# ML estimates (not calculations)

Compound  Symmetry  Theory  Intrinsic resistivity at 300 K [micro-ohm cm]
ThNi2B2C  I4/mmm  ML-r²SCAN  25
Mg3La4O  R-3m  ML-r²SCAN  104
SrPt  P63/mmc  ML-PBEsol with spin–orbit coupling  21
MgAuSn  F-43m  ML-r²SCAN  7
Ta4SeS  P4mm  ML-GGA-PBEsol  56
MoRh3B16Al4  P-43m  ML-r²SCAN  36
V3S2  I4/mmm  ML-PBEsol with spin–orbit coupling  33
Zr6Ta4Br2N9  C2/m  ML-r²SCAN  77
Hf4ZrAlGeC4  C222  ML-r²SCAN  24
Ru12NO  P-31m  ML-r²SCAN  19
Hf2Zr2C3  C2/c  ML-GGA-PBEsol  19
Ti6NbN4  I4/mmm  ML-r²SCAN  40
MgCuBe4  F-43m  ML-GGA-PBEsol  10
YPt3  Pm-3m  ML-r²SCAN  13
LiTlGe7  P-43m  ML-r²SCAN  58
Ba3Ca2P10Pd15  C2/m  ML-r²SCAN  90
Ir2AlSe  Cmmm  ML-r²SCAN  23
LaIrSiO  C2/m  ML-r²SCAN  49
Hf2Be2C3  P-3m1  ML-r²SCAN  17
DyRu2Si2  Fddd  ML-GGA-PBEsol  43
Ta2NbSnN  Cmcm  ML-r²SCAN  45
Y4Al20Pt3Rh9  Pnma  ML-PBEsol with spin–orbit coupling  50
Sc3Ga  Pm-3n  ML-r²SCAN  70
Ca2Ga3As9Pt8  I4/m  ML-r²SCAN  80